This document contains no calculations or measurements, only machine-learned estimates of what each named method would give. Some random noise has been added.

Within surrogate r2SCAN, the relaxed film-substrate work of separation for the Sb(0001)/C54-type TiSi2(001) stack with Cl impurities at 5.8e14 cm⁻² between the layers (remark: not checked against measurements) comes to 0.18 J/m2.
For a system consisting of the Sb(0001)/Si-ended W5Si3-type W5Si3(110) boundary decorated with 8.2 atoms/nm² of F (remark: not checked against measurements), the surrogate r2SCAN work of separation (relaxed, with the impurity staying on whichever surface gives the lower energy) is about 0.1 J/m².
System: Sc on the La sublattice adjacent to an interstitial Fe atom in La2O3 (P-3m1); functional: surrogate HSE06; binding energy (separated minus paired, all defects neutral): 1.5 eV.
At the surrogate HSE06 level, the binding energy (neutral pair relative to its separate neutral parts, positive if bound) for substitutional Re on the Ge site and one B atom in an interstitial position on neighbouring sites in Ge is about 2.47 eV.
Entry for the 1NN complex of the Cr-on-Si substitution with Fe on the Si sublattice in SiGe, ordered as zinc blende (the real alloy is random): surrogate HSE06 binding energy (neutral pair relative to its separate neutral parts, positive if bound) = 0.6 eV.
Estimated relaxed separation energy per unit area for Al(111)/antifluorite-type Li2O(111) with 1.4e15 B atoms per square centimetre between film and substrate (remark: this method failed a lab check: a work of adhesion's change between two substrates) (surrogate r2SCAN+rVV10): 1.4 J/m2.
Using surrogate HSE06, we find that the binding energy (cost of moving the two defects far apart, all species neutral) for substitutional Fe on the Si site immediately neighbouring Sr on the Si sublattice in SiGe, ordered as zinc blende (the real alloy is random) is about 1.1 eV.
The short answer is that the surrogate HSE06 neutral-pair binding energy for the Ti interstitial and one Ca atom in place of a host Zr atom on neighbouring sites in Hf0.5Zr0.5O2 in hafnia's polar orthorhombic form, with Hf and Zr in alternate (001) planes is 6.82 eV.
The value we adopt for the surrogate r2SCAN interfacial dopant segregation energy of substitutional Mg on the Si site at the buried interface of NbH2 (relaxed from COD 9009022)-covered Si(110) (remark: an idealized interface) is -2.1 eV.
In surrogate HSE06, the pair binding energy associated with Ni on the Ge sublattice with a single Li atom replacing Si as its nearest neighbour in SiGe (remark: all defects neutral) is 0.94 eV.
At the surrogate r2SCAN level, the interfacial segregation energy (energy at the preferred interface site, taking the semiconductor interior as zero) for the Zr_i defect at the buried interface of amorphous Mg0.8Al0.2O1.1-covered Si(001) (remark: an idealized interface; a learned potential made the glass) is about -1.4 eV.
